Machine-learning estimates, not calculations

hexagonal La$_2$O$_3$, P–Li complex (P$_{\mathrm{La}}$–Li$_{\mathrm{La}}$)
functional: ML-predicted DFT-HSE06
remark: shallow levels aren't counted
transition level below conduction band (+3/+2): 4.89 eV

ZnSe, Cr–Cl complex (Cr$_{\mathrm{i}}$–Cl$_{\mathrm{i}}$)
functional: ML-DFT-HSE06
binding energy (positive if they attract) (Cl_i(-1) + Cr_i(0) → Cl_i–Cr_i(-1)): 0.4 eV

monoclinic HfO$_2$, complex formed by an interstitial vanadium atom and a Te-for-O substitution
functional: ML-predicted DFT-HSE06
remark: shallow levels aren't counted
transition level above valence band (+3/+2): 2.54 eV

ZnTe, Co–Cl complex (Co$_{\mathrm{i}}$–Cl$_{\mathrm{Te}}$)
functional: ML-predicted DFT-HSE06
binding energy (positive if they attract) (Cl_Te(-1) + Co_i(+1) → Cl_Te–Co_i(0)): 0.86 eV

CdTe, migration of the Ti interstitial, doubly positive
functional: surrogate DFT-r2SCAN
migration barrier: 0.98 eV

cubic Sc$_2$O$_3$ [Ia$\bar{3}$, no. 206], La–Ga complex (La$_{\mathrm{Sc}}$–Ga$_{\mathrm{Sc}}$)
functional: ML-estimated DFT-HSE06
remark: shallow levels aren't counted
transition level below conduction band (0/-2): 0.41 eV

α-Al$_2$O$_3$ [R$\bar{3}$c, no. 167], Mn–Mo complex (Mn$_{\mathrm{i}}$–Mo$_{\mathrm{Al}}$)
functional: ML-predicted DFT-HSE06
binding energy (positive if they attract) (between neutral defects): 1.4 eV

rhombohedral LaAlO$_3$ [R$\bar{3}$c, no. 167], Sc–Ca complex (Sc$_{\mathrm{Al}}$–Ca$_{\mathrm{Al}}$)
functional: ML-estimated DFT-HSE06
binding energy (positive if they attract) (Fermi level at the conduction band's bottom): 0 eV

monoclinic Ga$_2$O$_3$, Sc–Fe complex (Sc$_{\mathrm{Ga}}$–Fe$_{\mathrm{Ga}}$)
functional: ML-estimated DFT-HSE06
remark: shallow levels aren't counted
transition level above valence band (+1/0): 0.72 eV

cuprite Cu$_2$O [Pn$\bar{3}$m, no. 224], migration of the W interstitial, triply positive
functional: ML-predicted DFT-r2SCAN
migration barrier: 1.05 eV

zircon (ZrSiO$_4$), H–Mg complex (H$_{\mathrm{i}}$–Mg$_{\mathrm{Si}}$)
functional: ML-DFT-HSE06
binding energy (positive if they attract) (Mg_Si(-2) + H_i(+1) → Mg_Si–H_i(-1)): 1.41 eV

β-Si$_3$N$_4$ [P6$_3$/m, no. 176], migration of the Cr interstitial, net charge 0
functional: ML-predicted DFT-r2SCAN
migration barrier: 0.43 eV